# Values estimated by a neural network for materials that may not exist (not simulated directly)

ML-r2SCAN meta-GGA run on Sc2PtB3C3Sn [I4/mmm] finished: bulk modulus = 158 GPa